Estimated by a model fitted to DFT

monoclinic HfO2 (space group P21/c), As atom occupying a Hf site paired with Lu substituting for Hf / surrogate HSE06 (remark: shallow levels aren't counted) / ε(0/-2) above the valence band maximum 3.5 eV
SiGe, ordered as zinc blende (the real alloy is random), first-neighbour pair formed by one C atom in place of a host Si atom and the Cu interstitial / surrogate HSE06 / neutral complex dissociation energy 0.44 eV
hafnon, HfSiO4, C on O's site next to Nb on Si's site / estimated HSE06 (remark: shallow levels aren't counted) / thermodynamic +7/+5 level above the valence band 1.38 eV
β-Si3N4, nearest-neighbor pair of zirconium in place of one silicon atom and arsenic substituting for silicon / ML-predicted HSE06 / fixed-charge binding energy (q = -1) 0.62 eV
periclase (MgO), La_Mg-Nb_Mg complex / ML-HSE06 (remark: shallow levels aren't counted) / transition level above valence band (0/-1) 6.47 eV
silicon, complex of the C_i defect and Na at an interstitial site at nearest-neighbour separation / ML-estimated HSE06 / reaction energy gain for C_i(-1) + Na_i(+1) + e⁻ → C_i–Na_i(-1) 1.12 eV
hexagonal La2O3, Te on the O site paired with a O vacancy in charge state 0 / ML-estimated r2SCAN / energy barrier for diffusion (excluding formation) 3.08 eV
SrTiO3 (space group I4/mcm), Zr_i [+2], tetragonal / ML-predicted HSE06 / energy barrier for diffusion (excluding formation) 1.97 eV
4H-SiC, Si at a site normally held by C in the first coordination shell of Zn substituting for Si / ML-predicted HSE06 / binding energy (Fermi level at mid-gap) 0.5 eV
fluorite CeO2, Ti on Ce's site next to interstitial Co / estimated HSE06 / binding energy of the +1 complex 0.93 eV
InGaZnO4 (space group P2/m), P substituting for In paired with a single Si atom replacing Ga at nearest-neighbour distance, an ordered alloy / estimated HSE06 / binding energy (positive if they attract) (P_In(0) + Si_Ga(+1) → P_In–Si_Ga(+1)) 0.19 eV
rhombohedral LaAlO3, silver atom occupying a lanthanum site paired with a missing lanthanum atom / ML-HSE06 / binding energy at E_F = the valence band's top 0.63 eV
HfZrO4 (space group Pc), substitutional Be on the Hf sublattice next to Br substituting for O, an ordered alloy / ML-estimated HSE06 (remark: shallow levels aren't counted) / position of the +2/+1 level above the VBM 0.71 eV
germanium, F_i-Li_i pair / surrogate HSE06 / binding energy when E_F lies at the conduction band's bottom 0.55 eV
cubic Y2O3, 1NN complex of one Sn atom in place of a host Y atom with substitutional Ta on the Y site / surrogate HSE06 (remark: shallow levels aren't counted) / 0/-1 level relative to the VBM 4.89 eV
monoclinic ZrO2, Nb atom occupying a Zr site paired with Nb replacing a Zr atom / ML-HSE06 / pair binding energy at total charge +2 -0.08 eV